{"formula": "In4LaY5", "sg": "No. 123", "xc": "ML-DFT (r2SCAN)", "reflectance (633 nm) [%]": 59.0}
{"formula": "TiSi6PdAu4", "sg": "P4mm", "xc": "ML-DFT (r2SCAN)", "reflectance (633 nm) [%]": 57.4}
{"formula": "Li3Zr3ZnGa2Pd3", "sg": "R3", "xc": "ML-DFT (r2SCAN)", "reflectance (633 nm) [%]": 49.5}
{"formula": "Au3LaSr3", "sg": "No. 63", "xc": "ML-DFT (r2SCAN)", "reflectance (633 nm) [%]": 65.5}
{"formula": "Ga5Ni3Zr2", "sg": "No. 36", "xc": "ML-DFT (r2SCAN)", "reflectance (633 nm) [%]": 53.0}
{"formula": "LiMnSe2", "sg": "No. 162", "xc": "ML-r2SCAN+rVV10", "reflectance (633 nm) [%]": 19.8}
{"formula": "Sr4TaTi3Zn2", "sg": "No. 12", "xc": "ML-r2SCAN+rVV10", "reflectance (633 nm) [%]": 54.7}
{"formula": "AgCa2Ge4Pt3", "sg": "No. 225", "xc": "ML-DFT (r2SCAN)", "reflectance (633 nm) [%]": 66.9}
{"formula": "AgMg6Sn2", "sg": "No. 189", "xc": "ML-DFT (r2SCAN)", "reflectance (633 nm) [%]": 69.4}
{"formula": "Mo5RuSi6Zr5", "sg": "No. 115", "xc": "ML-DFT (r2SCAN)", "reflectance (633 nm) [%]": 55.6}
{"formula": "Sc2Sn4Y3", "sg": "No. 12", "xc": "ML-DFT (r2SCAN)", "reflectance (633 nm) [%]": 48.1}
{"formula": "NiPt3Rh4", "sg": "P4/mmm", "xc": "ML-DFT (r2SCAN)", "reflectance (633 nm) [%]": 78.0}
{"formula": "Au4Ca8Pt", "sg": "No. 166", "xc": "ML-DFT (r2SCAN)", "reflectance (633 nm) [%]": 68.4}
{"formula": "Mg2NSnTb", "sg": "No. 123", "xc": "ML-DFT (r2SCAN)", "reflectance (633 nm) [%]": 43.2}
{"formula": "CoIrMn2", "sg": "No. 119", "xc": "ML-DFT (r2SCAN)", "reflectance (633 nm) [%]": 58.4}
{"formula": "CaRh3Si7", "sg": "No. 167", "xc": "ML-DFT (r2SCAN)", "reflectance (633 nm) [%]": 47.1}
{"formula": "ordered Li3In0.5Ga0.5", "sg": "No. 123", "xc": "ML-DFT (r2SCAN)", "reflectance (633 nm) [%]": 82.7}
{"formula": "Ag4Fe3Mn", "sg": "No. 123", "xc": "ML-DFT (r2SCAN)", "reflectance (633 nm) [%]": 63.1}
{"formula": "CuRu3Zr4", "sg": "No. 47", "xc": "ML-DFT (r2SCAN)", "reflectance (633 nm) [%]": 55.0}
{"formula": "CaZn2Zr", "sg": "No. 166", "xc": "ML-DFT (r2SCAN)", "reflectance (633 nm) [%]": 53.1}
{"formula": "AlCu4Sr", "sg": "No. 216", "xc": "ML-DFT (r2SCAN)", "reflectance (633 nm) [%]": 64.6}
{"formula": "Pd9YZr2", "sg": "No. 123", "xc": "ML-DFT (r2SCAN)", "reflectance (633 nm) [%]": 58.8}
{"formula": "Ca2Ga2Sn2Sr", "sg": "No. 71", "xc": "ML-DFT (r2SCAN)", "reflectance (633 nm) [%]": 44.9}
{"formula": "Be5Te2V", "sg": "No. 139", "xc": "ML-DFT (r2SCAN)", "reflectance (633 nm) [%]": 43.7}
{"formula": "Ga3Ir7Mg2Pb9Zn", "sg": "No. 44", "xc": "ML-DFT (r2SCAN)", "reflectance (633 nm) [%]": 53.7}
{"formula": "HfInRh2", "sg": "No. 225", "xc": "ML-DFT (r2SCAN)", "reflectance (633 nm) [%]": 44.6}
{"formula": "HfY", "sg": "No. 221", "xc": "ML-DFT (r2SCAN)", "reflectance (633 nm) [%]": 53.4}
{"formula": "Ag2Al8CaZr4", "sg": "No. 160", "xc": "ML-DFT (r2SCAN)", "reflectance (633 nm) [%]": 54.3}
{"formula": "InMg2Si", "sg": "No. 38", "xc": "ML-DFT (r2SCAN)", "reflectance (633 nm) [%]": 54.2}
{"formula": "As2CuPd", "sg": "No. 160", "xc": "ML-r2SCAN+rVV10", "reflectance (633 nm) [%]": 65.1}
{"formula": "AlGeHfPd", "sg": "No. 216", "xc": "ML-DFT (r2SCAN)", "reflectance (633 nm) [%]": 51.7}
{"formula": "ordered Zr0.5Ti0.5Sn0.5Ge0.5Rh", "sg": "No. 10", "xc": "ML-DFT (r2SCAN)", "reflectance (633 nm) [%]": 52.3}